crystal; space group; method; result
Ga₂GeSe₄(301); Pnma, no. 62; ML-r²SCAN; height of occupied surface states above the valence-band maximum (VBM) 0.17 eV
Zn₂AuCu₂; C2/m, no. 12; ML-r²SCAN; lowest Drude plasma frequency 7.9 eV
Ga₂AgAl₉; P4/mmm, no. 123; ML-r²SCAN; imaginary part of the interband dielectric function at 1 eV 74
Zr₃Cs₄Se₁₄; C2/c, no. 15; ML-r²SCAN+rVV10; volumetric mass density 4.8 g/cc